{"formula": "SrN₂O₆(100)/hexagonal MoTe₂(0001) stack", "xc": "ML-r2SCAN+rVV10 with HSE06 band edges", "ΔEv (SrN₂O₆ relative to MoTe₂) [eV]": -4.5}
{"formula": "FeTi₃TaO₁₀", "sg": "Fdd2, orthorhombic", "xc": "ML-r2SCAN+U", "hole effective mass mp* [m0]": 2.9}
{"formula": "NiIr₃O₆", "sg": "P2/m, monoclinic", "case": "(1 1 -1) face", "xc": "ML-RPBE", "RPBE-calculated adsorption energy E_ads for CO [eV]": -1.9}
{"formula": "amorphous Sb₂₆Se₇₄ (at.%)", "xc": "an ML model of a learned potential", "mass density ρm [g/cm^3]": 5.0}